# A fitted model's guesses for possibly hypothetical materials

crystal, space group, method, longitudinal piezoelectric e constant maximised over direction [C/m2]
hexagonal cadmium hydroxychloride (Cd(OH)Cl), #186, ML-r²SCAN, 1.0